Predictions of a model fitted to DFT for possibly hypothetical materials (not simulated directly):

ML-r2SCAN+rVV10 gives a-Ga₃₈Y₃₈Se₂₄ (remark: a learned potential made the glass) a formation energy per atom of -1.0 eV per atom.